Surrogate-model predictions

Formula	Method	Remark	W_sep [J/m^2]
cubic YMg (100) on cubic HfW2 (100)	ML-predicted r2SCAN+rVV10	-	3.4
cubic PbSe (110) on cubic SnTe (100)	ML-predicted r2SCAN+rVV10	-	0.4
P6/mmm ThIr5(11-21) on P4/mbm Nb3B2(110)	ML-predicted r2SCAN+rVV10	-	5.3
I4/mmm Y2BiO2(101) on P63/mmc TlInS2(0001)	ML-predicted r2SCAN+rVV10	this method failed a lab check: work of separation	1